Estimated by a model fitted to DFT

Q: What does ML-estimated HSE06 give for As on N's site next to interstitial Cu in wurtzite GaN?
A: The charge-neutral pair binding energy is 0.33 eV.

Q: What does ML-estimated r2SCAN give for Mn on interstitial sites with charge 0 in GaAs (space group F-43m) (zinc-blende)?
A: The migration barrier is 0.4 eV.

Q: What does ML-HSE06 give for the Ba_Zr substitutional defect immediately neighbouring the W_Zr substitutional defect in monoclinic ZrO2 (remark: shallow levels aren't counted)?
A: The 0/-1 thermodynamic level (from VBM) is 3.44 eV.

Q: What does estimated HSE06 give for the nearest-neighbour pair of the As-on-Ti substitution and Lu at a site normally held by Ti in anatase TiO2 (remark: shallow levels aren't counted)?
A: The transition level for 0/-2 relative to the VBM is 3.43 eV.

Q: What does ML-estimated r2SCAN give for interstitial Al atoms with charge +1 in Cu2O (space group Pn-3m) (cuprite)?
A: The migration barrier is 0.88 eV.

Q: What does surrogate HSE06 give for one Br atom in place of a host O atom and substitutional Sc on the Al site side by side in α-Al2O3 (space group R-3c) (remark: shallow levels aren't counted)?
A: The ε(+2/+1) − E_V is 0.46 eV.

Task: estimate the ML-estimated HSE06 result for interstitial Co next to interstitial Li in diamond cubic Si (remark: shallow levels aren't counted).
Answer: E(+2/+1) − E_VBM 0.68 eV

Task: estimate the ML-estimated r2SCAN result for diffusing W interstitials carrying total charge +4 in ZnSe (space group F-43m) (zinc-blende).
Answer: diffusion barrier 1.53 eV